Surrogate-model predictions for real and hypothetical materials (not first-principles results)

| compound | space group | case | method | remark | defect formation enthalpy with the Fermi energy at midgap [eV] |
|---|---|---|---|---|---|
| Ca₂NI | P6₃/mmc, hexagonal | calcium self-interstitial, at the allowed chemical potentials that minimize its formation energy | ML-r²SCAN with HSE06 band edges | further charges may be stable | 2.9 |